Rough figures, taken from calculations and perturbed at random.

Note that the approximate DFT (r2SCAN) interface segregation energy with respect to a bulk-like site in GaN for Bi replacing N at the interface between AlN and the GaN(0001) substrate (2.85·10¹⁴ at./cm²) is about -0.02 eV.
When a pair made of a Zn dopant on an Al site and a Hf dopant on an Al site in AlN is treated with approximate hybrid DFT (HSE06), the association energy for neutral pair from neutral constituents (positive if bound) is about 4.48 eV.
If you need the valence band lineup (BN measured from Ag3PO4) for a cubic BN (110)/cubic Ag3PO4 (110) junction, approximate r2SCAN+rVV10 with HSE06 band edges gives about -0.99 eV.
For reference, the approximate hybrid DFT (HSE06) transition level ε(+2/+1) measured from the VBM for a pair made of a Si dopant on a Ga site and a Si dopant on a Ga site in GaP is about 2.07 eV.
Within the approximate r2SCAN+rVV10 with HSE06 band edges approximation, the conduction band lineup (YNiSb measured from ZrSe2) for a cubic YNiSb (100)/trigonal ZrSe2 (0001) junction takes the value about 0.42 eV.
